Estimates, from a fitted model

compound | ML-estimated elastic constant C12 [GPa]
Ca2.99Mg0.01Al0.03Co1.97Si3O12 93
Al2V 85
LaFe 32.2
cubic Tb2Zr2O7 [Fd-3m, cubic] 105
cubic Ce0.97Yb0.03 [Fm-3m, cubic] 14.5
Ni3.04Al0.88P0.0048Ta0.0752 152
SrI0.4F1.6 [Fm-3m] 29.6
Tm2V4Si2O17 59
Co0.79Mn0.21 143
Fe2V2O7 115
Sr3TiSn2O9 98
hexagonal Mn2.94S0.2Ge0.8 [P63/mmc, hexagonal] 48.4
Mn2O 82
Zn0.22Ni0.74Pd0.02Pt1.02 159
hexagonal TmNi2Sc2Al [P6/mmm, hexagonal] 69
Ti2.5Al1.5 81
Li9FeBr3Cl8 18.5
Li3I5Cl6 9.0
CeC 51
Hf8Cr 68
AuF 27.1
Cu0.1Ag0.9Cl 37.3
ReGa2 98
RhOCl0.34Br0.66 56